Properties predicted by machine learning for possibly hypothetical materials.

With an ML model of a dielectric-dependent hybrid + SOC, we obtain for the LaGa0.75Sc0.25O3/K0.5Ag0.5NbO3 interface (substrate: KTa0.75Nb0.25O3(001)) (remark: this method failed a lab check) a conduction band offset of the second layer with respect to the first layer of -3.29 eV.
Calculations on the In0.3125Ga0.6875As0.375Sb0.625/MgSe0.375Te0.625 interface (substrate: InAs(110)) with ML-HSE06 + SOC (remark: this method failed a lab check) yield a valence band offset of the first layer with respect to the second layer of 1.44 eV.
With ML-r²SCAN, we obtain for MnCr2Se4 (Fd-3m) (at 300 K) a κ_lat without phonon-isotope scattering of 11.6 W/m·K.
With ML-GGA-PBEsol, we obtain for Hf3Ti2Al2NiN3 (P2_1) a resistivity ρ at 300 K of 49 micro-ohm cm.
With ML-HSE, we obtain for InMnRuGa (F-43m) a predicted band gap of 0.00 eV.
With ML-r²SCAN, we obtain for a TiPd2Ag(331) slab (Fm-3m) a surface energy σ of 1.56 J m-2.
With ML-r2SCAN with HSE06 band edges, we obtain for Zr on V's site in CsAg2VSeS3 (Ama2) (in the growth that favours it most) (remark: further charges may be stable) a defect formation energy at mid-gap of 1.24 eV.
With ML-r2SCAN+rVV10, we obtain for CsMg2I5 (C2/m) (remark: without LO-TO splitting) an ω_max(Γ) of 269 cm-1.
With ML-r2SCAN+rVV10, we obtain for K2SnCl6 (P-1) an effective mass of a hole (m*h) of 3.3 m_0.
With ML-r2SCAN+rVV10 with HSE06 band edges, we obtain for Bi(0001) on top of polar orthorhombic hafnia-type ZrO2(210) an n-SBH of 2.22 eV.
Calculations on Al7PN8O8F34 (P-1) with ML-r2SCAN+rVV10 yield a modulus of rigidity of 26.7 GPa.
Calculations on Y3FeCu2Ge9 (Pm) with ML-r²SCAN yield a formation energy of -0.39 eV per atom.
With ML-r2SCAN+rVV10, we obtain for Sb(0001) on top of RhSi(001) (remark: this method failed a lab check) an interfacial cleavage energy of 0.97 J m-2.
Calculations on Ga4SnS8 (R3m) with ML-HSEsol (remark: without LO-TO splitting) yield an ω_max(Γ) of 399 cm-1.
With ML-r2SCAN, quasi-harmonic to first order, we obtain for Ca3Pt2Zn (Pnma) a mean linear thermal expansion coefficient at room temperature from r2SCAN of 14.9 10⁻⁶/K.
Calculations on MgIr3B4 (Cmcm) with ML-r²SCAN yield a predicted band gap of 0.00 eV.
Calculations on a Ta2SeS2(113) slab (P2_1/m) with ML-r²SCAN yield a work function of 4.58 eV.
Calculations on BaLaNi4Sn2 (P-6m2) with ML-r²SCAN yield a bulk modulus of 72 GPa.
Calculations on N-P-H-Ta glass (32 at.% P, 16 at.% H and 15 at.% Ta, balance N, ρ = 2.214 g/cm³) with ML-r2SCAN+rVV10 (remark: a learned potential made the glass) yield a Young's modulus (Y) of 110 GPa.
With ML-r²SCAN, we obtain for a BiThNS2(001) slab (P4/nmm) a surface energy σ of 0.19 J m-2.
Calculations on CdV2O6 (Pbcn) with ML-r²SCAN yield an electronic contribution to the dielectric constant from r2SCAN of 6.10.
Calculations on a ZrSn2O6(10-1) slab (C2/m) with ML-r²SCAN yield an ionization potential (IP) of 7.35 eV.
Calculations on BiO5 (I4/m) with ML-r2SCAN+rVV10 (remark: without LO-TO splitting) yield an ω_max(Γ) of 1380 cm-1.
With ML-r²SCAN, we obtain for BaGeF6 (Fm-3m) a bulk modulus of 48.8 GPa.